Estimated by a model fitted to DFT

1. monoclinic zirconia (P2₁/c, monoclinic), vanadium interstitial defect next to a Hf dopant on a Zr site: ML-HSE06 (remark: shallow levels aren't counted) transition level below conduction band (0/-1) 0.43 eV
2. c-silicon, vanadium interstitial defect next to a substitutional Te impurity: surrogate HSE06 binding energy (positive if they attract) (Te_Si(+1) + vanadium_i(0) → Te_Si–vanadium_i(+1)) 1.02 eV
3. Al2O3 (C2/m), Ba migration by the vacancy mechanism, θ-phase, on Al's site, paired with a vacancy of Al, charge -4: surrogate r2SCAN migration barrier 3.03 eV
4. m-hafnium oxide, Si-C pair (SiHf–CHf): ML-HSE06 binding energy (positive if they attract) (C_Hf(+3) + Si_Hf(+1) → C_Hf–Si_Hf(+4)) 0.92 eV
5. CaF2 (Fm-3m), Au migration by the interstitial mechanism, fluorite-type, charge +1: ML-estimated r2SCAN migration barrier 1.29 eV
6. α-quartz silica (P3₂21, trigonal), Cuᵢ diffusion, q=0: ML-predicted r2SCAN migration barrier 0.14 eV
7. 4H-silicon carbide (P6₃mc, hexagonal), Fe-H pair (Feᵢ–H_C): estimated HSE06 (remark: shallow levels aren't counted) transition level above valence band (+1/0) 1.41 eV
8. zincblende SiGe, Li-F pair (Liᵢ–Fᵢ), long-range-ordered alloy: ML-HSE06 (remark: shallow levels aren't counted) transition level above valence band (+2/0) 0.06 eV
9. 2H-tungsten diselenide, vacancy-Mg pair (VSe–MgW): surrogate HSE06 binding energy (positive if they attract) (Mg_W(-2) + v_Se(0) → Mg_W–v_Se(-2)) 0.63 eV
10. zircon-type hafnium silicate, Co-Ti pair (Coᵢ–Ti_Hf): surrogate HSE06 (remark: shallow levels aren't counted) transition level below conduction band (-2/-3) 0.32 eV
11. hexagonal lanthanum oxide (P3̄m1, trigonal), Y-Ti pair (YLa–TiLa): surrogate HSE06 binding energy (positive if they attract) (Ti_La(+1) + Y_La(+1) → Ti_La–Y_La(+2)) 0.21 eV
12. wurtzite aluminum nitride, O-Ca pair (Oᵢ–Ca_Al): ML-estimated HSE06 binding energy (positive if they attract) (Ca_Al(+1) + O_i(+1) → Ca_Al–O_i(+2)) 0.77 eV
13. diamond-cubic carbon (Fd3̄m, cubic), Crᵢ diffusion, q=+1: surrogate HSE06 migration barrier 1.88 eV
14. α-tin monoxide (P4/nmm, tetragonal), Zr-In pair (ZrSn–InSn): ML-HSE06 binding energy (positive if they attract) (Fermi level at the valence band's top) 0.02 eV
15. zincblende indium phosphide, Cr-Zr pair (Crᵢ–Zr_In): ML-predicted HSE06 (remark: shallow levels aren't counted) transition level below conduction band (+3/+2) 1.28 eV
16. zincblende aluminum arsenide (F4̄3m, cubic), diffusion of the Sr_Al-Vac_Al complex, q=-4: estimated r2SCAN migration barrier 2.29 eV
17. wurtzite GaN (P63mc), Fe on Ga's site next to Ni on Ga's site: estimated HSE06 binding energy (positive if they attract) (Fe_Ga(0) + Ni_Ga(-1) → Fe_Ga–Ni_Ga(-1)) 0.03 eV
18. β-silicon nitride, Li-C pair (LiSi–CN): ML-HSE06 binding energy (positive if they attract) (Fermi level at the conduction band's bottom) -2.31 eV
19. rhombohedral lanthanum aluminate, Ge-Ag pair (GeLa–AgAl): ML-estimated HSE06 binding energy (positive if they attract) (Ag_Al(+1) + Ge_La(+1) → Ag_Al–Ge_La(+2)) 0.72 eV
20. monoclinic HZO (Pc, monoclinic), Zn-Si pair (ZnHf–SiHf), long-range-ordered alloy: ML-estimated HSE06 binding energy (positive if they attract) (Si_Hf(+1) + Zn_Hf(-1) → Si_Hf–Zn_Hf(0)) 1.09 eV
21. zincblende gallium phosphide (F4̄3m, cubic), Wᵢ diffusion, q=+6: ML-r2SCAN migration barrier 2.75 eV
22. cubic indium oxide, Ga-Be pair (GaIn–BeIn): ML-HSE06 (remark: shallow levels aren't counted) transition level above valence band (+1/0) 0.96 eV
23. bixbyite yttrium oxide (Ia3̄, cubic), Geᵢ diffusion, q=-2: ML-r2SCAN migration barrier 1.3 eV
24. zincblende gallium arsenide (F4̄3m, cubic), S-B pair (SAs–BGa): surrogate HSE06 binding energy (positive if they attract) (between neutral defects) -0.27 eV